Machine-learning estimates, not calculations

With ML-estimated r2SCAN+rVV10, we obtain for the Cu (110)/Zr₂N₂S (0001) interface (remark: this method failed a lab check: work of separation) a work of separation W_sep of 1.74 J/m2.